Estimates, from a fitted model

For each compound: ML-estimated atomic volume [Å³]; ML-estimated elastic modulus [GPa]; ML-estimated bulk modulus B [GPa]; ML-estimated Debye temperature [K]; ML-estimated highest optical phonon frequency [cm^-1]
CuTaSe<sub>2</sub>O<sub>7</sub>, 13.60, 86, 44.5, 325, 939
cubic lithium disulfide (LiS) (Fm-3m), 16.92, 51, 32.2, 400, 487
NaVH2Br2O9, 13.02, 39.1, 25.6, 299, 1738
Ti<sub>4.8686</sub>Al<sub>0.16</sub>Si<sub>2.872</sub>Mo<sub>0.0994</sub>, 15.52, 235, 139, 561, 452
Na<sub>2</sub>YbPMoO<sub>8</sub>, 13.42, 90, 66, 387, 1117
Cs<sub>2</sub>Mo<sub>3</sub>O<sub>20</sub>P<sub>4</sub>, 15.02, 66, 35.7, 342, 1290
V<sub>3</sub>Sb<sub>0.85</sub>Ge<sub>0.15</sub>, 14.93, 202, 161, 411, 313
monoclinic hafnium tetrabromide (HfBr<sub>4</sub>) (P2<sub>1</sub>/c), 32.7, 16.8, 11.5, 116, 260
Zn<sub>1.31</sub>Ca<sub>0.69</sub>C<sub>2</sub>O<sub>6</sub>, 10.36, 105, 101, 493, 1452
H4BC2S2N3, 12.41, 16.7, 10.4, 262, 3625
SbSe, 27.4, 45.7, 39.8, 191, 199
EuAg2Sb2, 25.3, 44.8, 50, 163, 158
Li<sub>2</sub>H<sub>4</sub>Ge<sub>2</sub>SI<sub>2</sub>O<sub>6</sub>, 15.92, 30.6, 23.3, 243, 2482
orthorhombic Rb<sub>2</sub>Te<sub>8</sub>CdGe<sub>3</sub> (P2<sub>1</sub>2<sub>1</sub>2<sub>1</sub>), 35.5, 22.1, 15.6, 136, 257
Mn<sub>3</sub>B<sub>7</sub>FO<sub>13</sub>, 9.19, 191, 171, 739, 1301
Na6Ba9V8O32 (P-1), 15.57, 73, 58, 334, 889